About these data: all values are estimated by a machine-learned model of the named method and are neither calculated nor measured. Some random noise has been added.

Within the estimated r2SCAN approximation, the bulk-to-interface transfer energy (dopant energy at the best interface site minus that in the semiconductor) for the Ta_i defect at the plane of contact between Mo2C and Si(110) (remark: an idealized interface) takes the value about -2.26 eV.
The best-site segregation energy (interface minus semiconductor interior) obtained with estimated r2SCAN for an interstitial Ru atom at the buried interface of Rh2Ge-covered Si(001) (remark: an idealized interface) is -2.2 eV.
Q: What is the estimated r2SCAN segregation energy (energy change on moving the dopant from inside the semiconductor to its most stable interface site) for a single Sb atom replacing Si in the interfacial region of amorphous Ga0.7La0.3O1.5/Si(001) (remark: an idealized interface; a learned potential made the glass)? A: about 0.1 eV.
The segregation energy for Al substituting for Si at the Si(001) face beneath a layer of amorphous Ta0.7La0.3O2.2 (remark: an idealized interface; a learned potential made the glass), according to estimated r2SCAN, is -0.9 eV.
